Learned estimates of DFT results for possibly hypothetical materials (not first-principles results)

With ML-r²SCAN, we obtain for Nb$_2$InN (space group No. 1) a Debye temperature of 395 K. With ML-r2SCAN shifted to the HSE06 gap, we obtain for K$_3$Pb$_2$P$_7$O$_{21}$ (space group No. 2) a refractive index at long wavelengths of 1.6. Calculations on LiCu$_5$Te$_3$Se$_7$ (space group No. 162) with ML-r²SCAN yield a states at the Fermi level of 0.48 per eV per atom. Calculations on Ba$_3$P$_2$O$_8$(01$\bar{1}$5) [R$\bar{3}$m] on a Bi$_4$Te$_3$(10$\bar{1}$4) [R$\bar{3}$m] substrate, coincidence cell 2 with ML-r2SCAN+rVV10 yield a shortest distance across of 2.4 Å.